| Crystal | Space group | Case | Theory | Remark | Result |
|---|---|---|---|---|---|
| AsPSiZn | Cc | interstitial H, under the most favorable growth conditions for the defect | ML-r²SCAN with HSE06 band edges | further charges may be stable | defect formation energy at mid-gap 1.80 eV |
| BaBi₄CdO₁₃Ta₂ | P2₁ | - | ML-r²SCAN | - | average electron effective mass 0.75 m_0 |
| Cu₃Au (111) on B₂O₃ (011̄1) (trigonal boria type) | - | - | ML-r²SCAN+rVV10 with HSE06 band edges | - | barrier height ΦBn 3.39 eV |
| IPZn₂ | P31c | - | ML-HSE06 | - | predicted energy band gap 2.45 eV |
| Ac3GaSn4Bi4O24 | Cc | - | ML-r²SCAN | - | formation energy -1.90 eV/atom |
| magnesium gallium selenide | Pnnm | - | ML-r²SCAN+rVV10 | - | incompressibility 41.5 GPa |
| amorphous Pb₀.₂₉Si₀.₂₅Nb₀.₂₃Te₀.₂₃O₁.₈₂₅ | - | - | ML-r²SCAN with HSE06's shift | a learned potential made the glass; this method failed a lab check | predicted Tauc band gap 3.92 eV |
| film of GaAs (110) [F4̄3m] on Zr₂Si (001) [I4/mcm] | - | - | ML-r²SCAN+rVV10 | this method failed a lab check | work per unit area to separate the interface into two free surfaces 2.70 J/m^2 |
| MgMnO3 | Pnma | (121) surface | ML-r²SCAN+U | - | surface energy 1.54 J/m^2 |
| titanium oxide (Ti₁₁O₁₈) | P1 | (11̄1) facet | ML-r²SCAN | - | surface energy 1.15 J/m^2 |
| yttrium bismuth selenide (YBiSe₃) | P2₁/m | Se self-interstitial, under the most favorable growth conditions for the defect | ML-r²SCAN+rVV10 with HSE06 band edges | further charges may be stable | defect formation energy at mid-gap 1.18 eV |
| BaTiO₃ (100) [P4mm]/CuGaSe₂ (110) [I4̄2d] interface, fit 2 | - | - | ML-r²SCAN+rVV10 with HSE06 band edges | - | valence band offset ΔEv (positive if lower in CuGaSe₂) -2.15 eV |
| sodium gallium chromium sulfide (NaGaCr₄S₈) | F4̄3m | (331) facet, from the bulk band edges | ML-r²SCAN+rVV10 | - | ionization energy 5.50 eV |
| LaSi/CdS (101̄0) Schottky contact | - | - | ML-r²SCAN | - | γ_int -1.63 J/m^2 |
| Bi solute in Ni at 900 K | - | - | ML-r²SCAN | - | free energy of grain boundary segregation -1.13 eV |
| lanthanum molybdenum nitride (LaMoN₃) | C2/c | - | ML-r²SCAN | - | low-frequency dielectric constant 18.8 |
| O₄P₅Pd₃S₁₂ | Pmm2 | - | ML-r²SCAN+rVV10 | - | incompressibility 21.3 GPa |
| InAs/In₀.₅Al₀.₅As₀.₉₃₇₅Sb₀.₀₆₂₅ heterostructure, (110) orientation, at the in-plane lattice constant of MgS₀.₅Se₀.₅ | - | - | ML-HSE06 + spin-orbit coupling | this method failed a lab check | conduction band offset ΔEc (positive if lower in InAs) 0.64 eV |
| silver thorium vanadium oxide (AgTh₂V₃O₁₂) | I4₁/amd | Va_Th migration, ion charge: 2, path: the easiest | ML-r²SCAN on a learned potential's paths | - | migration energy ΔEm 2.52 eV |
| PRhSe | P2₁3 | Ga-on-Se substitution | ML-r²SCAN with HSE06 band edges | further charges may be stable | (0/+1) CTL above the VBM 0.21 eV |
| AsCa₂HO₅ | P1̄ | one arsenic and one calcium atom with their lattice sites swapped, charge: 0 | ML-r²SCAN | - | energy required to interchange two atoms on nearby lattice sites 4.26 eV |
| amorphous Ge₄₀S₃₂Si₂₈ | - | - | ML-r²SCAN | a learned potential made the glass | ε(0) 14.2 |
| Ba7Ca7In3Bi3Se4 | I4/mmm | - | ML-r²SCAN+rVV10 | - | incompressibility 33.7 GPa |
| thulium indium oxide (TmInO₃) | Pnma | (121) facet, from the bulk band edges | ML-HSE06 | 4f levels left out | ionization energy 7.46 eV |
| indium metal | I4/mmm | single copper impurity atom | ML-r²SCAN | - | E_sol relative to the pure solute element 0.77 eV |
| molybdenum(IV) bromide | C2/m | (201̄) facet, from the bulk band edges | ML-r²SCAN+rVV10 | - | ionization energy 6.52 eV |
| amorphous As₁₂S₄₂Sb₂₈Si₁₈ | - | - | ML-HSE06 | a learned potential made the glass | predicted band gap excluding tail states 2.07 eV |
| β-Ga₀.₅Al₁.₅O₃/β-Al₁.₂₅In₀.₂₅Ga₀.₅O₃ heterostructure, (001) orientation, at the in-plane lattice constant of β-Al₀.₅Ga₁.₅O₃ | - | - | an ML model of a dielectric-dependent hybrid + spin-orbit coupling | this method failed a lab check | valence band offset ΔEv (positive if lower in β-Al₁.₂₅In₀.₂₅Ga₀.₅O₃) -0.11 eV |
| 1L-GaS supported on Pb (110) | - | - | ML-r²SCAN+rVV10 | - | rigid work of separation 0.28 J/m^2 |
| Sr3TeO6 | P-1 | - | ML-r²SCAN | without LO-TO splitting | highest Γ-point phonon frequency 724 cm-1 |
| Sc6Ga6Ni8Ge5 | Pmma | Ni migration by the interstitial mechanism, path: the easiest | ML-r²SCAN on a learned potential's paths | - | migration energy ΔEm 0.94 eV |
| 1L-phosphorene supported on Zn (0001) | - | - | ML-r²SCAN+rVV10 | - | rigid work of separation 0.55 J/m^2 |